{"formula": "rhombohedral NbW₂Fe₉ (10-14) surface", "sg": "R-3m, No. 166", "xc": "ML-r2SCAN", "γ_surf [J m-2]": 2.80}
{"formula": "YSe contact on AlSb (110)", "xc": "ML-r2SCAN with HSE06 band edges", "remark": "this method failed a lab check", "n-type barrier height [eV]": 1.20}
{"formula": "cubic MgPtAgZn", "sg": "F-43m, No. 216", "xc": "ML-r2SCAN", "E_form [eV/atom]": -0.45}
{"formula": "tetragonal NaTlGa₂Te₄ (110) surface", "sg": "P4/mcc, No. 124", "case": "from the bulk band edges", "xc": "ML-r2SCAN+rVV10", "VBM depth below vacuum [eV]": 4.26}